Estimates, from a fitted model

For each compound: ML-estimated temperature of fusion [kelvin]; ML-estimated compression modulus [GPa]
Ru3NiP8 | 1557 184
ordered Cs0.5K0.5F (space group No. 225) | 1007 28.3
Ir6H4S4 | 1003 93
Ni3In2Te2 | 1072 66
Rb2OsCl6 (space group No. 225) | 754 15.2
Sn57Ru13 (space group No. 200) | 1017 88
P3N4.96C0.04 | 1308 140
Cs3I6Tb | 992 10.4